Surrogate-model predictions for real and hypothetical materials (not calculations).

ML-r²SCAN gives ZnSb4O9 (I4_1/acd) an isotropic average of the lattice thermal conductivity tensor at 300 K without isotopic disorder (phonon Boltzmann equation, r2SCAN meta-GGA) of 2.45 W/m-K. ML-r²SCAN gives Ca3BaO4 (I4/mmm) (temperature: 300) an isotropic average of the lattice thermal conductivity tensor at 300 K without isotopic disorder (phonon Boltzmann equation, r2SCAN meta-GGA) of 3.5 W/m-K. ML-r2SCAN+rVV10 gives KYTe2 (R-3m) an isotropic average of the lattice thermal conductivity tensor at 300 K without isotopic disorder (phonon Boltzmann equation, r2SCAN meta-GGA) of 3.5 W/m-K. ML-r2SCAN+rVV10 gives Na3TlSnTe3 (Cmme) (at 300 K) a monoisotopic lattice thermal conductivity of 0.46 W/m-K. ML-r²SCAN predicts that CaMoO4 (C2/c) (at 300 K) has a monoisotopic lattice thermal conductivity of 3.3 W/m-K. ML-r2SCAN+rVV10 gives VTe2MoWSe3 (P212121) (temperature: 300) an isotropic average of the lattice thermal conductivity tensor at 300 K without isotopic disorder (phonon Boltzmann equation, r2SCAN meta-GGA) of 12.8 W/m-K. ML-r²SCAN predicts that C18H34MnN4O14 (P-1) has an isotropic average of the lattice thermal conductivity tensor at 300 K without isotopic disorder (phonon Boltzmann equation, r2SCAN meta-GGA) of 1.57 W/m-K. ML-r²SCAN gives La4N2Se3 (Pnnm) (at 300 K) a monoisotopic lattice thermal conductivity of 2.17 W/m-K. ML-r²SCAN gives YCoTeO6 (P6_322) (temperature: 300) an isotropic average of the lattice thermal conductivity tensor at 300 K without isotopic disorder (phonon Boltzmann equation, r2SCAN meta-GGA) of 16.5 W/m-K. ML-r²SCAN predicts that Li2SiTeO6 (R3) (at 300 K) has a monoisotopic lattice thermal conductivity of 12.4 W/m-K. ML-r2SCAN+U gives TlFeF3 (C2/c) (at 300 K) a monoisotopic lattice thermal conductivity of 1.21 W/m-K. ML-r²SCAN gives MgHgPtO4 (P2) an isotropic average of the lattice thermal conductivity tensor at 300 K without isotopic disorder (phonon Boltzmann equation, r2SCAN meta-GGA) of 7.7 W/m-K. ML-r2SCAN+rVV10 gives CaAgScSe3 (P2_1/m) (at 300 K) a monoisotopic lattice thermal conductivity of 1.16 W/m-K. ML-r2SCAN+rVV10 gives Mg3Al7Ga3P6Se9 (P1) (temperature: 300) an isotropic average of the lattice thermal conductivity tensor at 300 K without isotopic disorder (phonon Boltzmann equation, r2SCAN meta-GGA) of 11.8 W/m-K. ML-r2SCAN+rVV10 predicts that Cs3Tm11Te18 (C2/m) (at 300 K) has a monoisotopic lattice thermal conductivity of 0.93 W/m-K. ML-r2SCAN+U gives AgScO2 (C2/c) (at 300 K) a monoisotopic lattice thermal conductivity of 10.3 W/m-K. ML-r²SCAN gives Ag2C2O5 (Pc) (at 300 K) a monoisotopic lattice thermal conductivity of 0.77 W/m-K. ML-r²SCAN predicts that Ca7NiMo8O32 (P1) (at 300 K) has a monoisotopic lattice thermal conductivity of 1.90 W/m-K. ML-r2SCAN+rVV10 gives KNa2ErI6 (C2) (at 300 K) a monoisotopic lattice thermal conductivity of 0.37 W/m-K. ML-r2SCAN+U gives Sr6AlCr(BO3)6 (R-3) (at 300 K) a monoisotopic lattice thermal conductivity of 3.7 W/m-K. ML-r²SCAN gives BaBe(PO4)F (Cc) (at 300 K) a monoisotopic lattice thermal conductivity of 2.22 W/m-K. ML-r2SCAN+rVV10 predicts that Be5AlZn3CuS10 (Pmn21) has an isotropic average of the lattice thermal conductivity tensor at 300 K without isotopic disorder (phonon Boltzmann equation, r2SCAN meta-GGA) of 13.4 W/m-K. ML-r²SCAN predicts that Mg2GeSiN4 (P21) (at 300 K) has a monoisotopic lattice thermal conductivity of 57 W/m-K. ML-r²SCAN gives Ba2Lu2Zn2Cu6O13 (Pmmm) (at 300 K) a monoisotopic lattice thermal conductivity of 2.98 W/m-K.